Rough figures, taken from calculations and perturbed at random.

The approximate PBE0 number for the transition level ε(+/0) measured from the VBM of the Ge$_{\mathrm{Al}}$–Va$_{\mathrm{Al}}$ center in wurtzite AlN (P6$_{3}$mc, No. 186) is about 1.93 eV.
Checked the approximate r2SCAN transition level ε(6+/4+) measured from the VBM for the Be$_{\mathrm{Ga}}$–N$_{\mathrm{O}}$ center in beta-Ga$_{2}$O$_{3}$ (remark: Be_Ga–N_O(+6) has rearranged away from the named sites; the host may rearrange around Be_Ga–N_O(+6); Be_Ga–N_O(+6) may not be converged; Be_Ga–N_O(+4) has rearranged away from the named sites; Be_Ga–N_O(+4) may not be converged; the host may rearrange around Be_Ga–N_O(+4)) and got 0.21 eV.
The table lists the approximate r2SCAN transition level ε(+/2−) measured from the VBM for the Zr$_{\mathrm{La}}$–Va$_{\mathrm{O}}$ center in A-type La$_{2}$O$_{3}$ as 4.2 eV.
Checked the approximate PBE0 transition level ε(2−/4−) measured from the VBM for Si on Hf's site next to interstitial O in monoclinic HfO2 (P21/c) (remark: some electrons of Si_Hf–O_i(-4) may be the host's own; Si_Hf–O_i(-4) may not be converged) and got 5.99 eV.
